Estimated by a model fitted to DFT

Within ML-predicted HSE, lithium incorporated on the hafnium sublattice next to the copper interstitial in orthorhombic HfO2 (hafnium dioxide) (Pca21) is found to have a binding energy (positive if they attract) (Li_Hf(-3) + Cu_i(-1) → Li_Hf–Cu_i(-4)) of 0.35 eV. Chlorine incorporated on the carbon sublattice next to tellurium incorporated on the carbon sublattice in 4H-carborundum (P63mc) was studied in ML-HSE, where its binding energy (positive if they attract) (Cl_C(+1) + Te_C(+2) → Cl_C–Te_C(+3)) equals -0.41 eV. A substitutional boron atom next to a substitutional palladium atom in diamond cubic elemental silicon (Fd-3m) was studied in estimated HSE, where its binding energy (positive if they attract) (B_Si(-1) + Pd_Si(+1) → B_Si–Pd_Si(0)) equals 0.45 eV. Within ML-estimated HSE, lanthanum incorporated on the aluminum sublattice next to the copper interstitial in corundum (aluminium oxide) is found to have a binding energy (positive if they attract) (La_Al(0) + Cu_i(+2) → La_Al–Cu_i(+2)) of 0.35 eV.